Surrogate-model predictions (not simulated directly):

La5AlSi2O13 in No. 6 by ML-r²SCAN -> estimated band gap 4.91 eV
CaNiPt6 in Fm-3m, (111) surface by ML-RPBE -> adsorption energy of H by RPBE -0.54 eV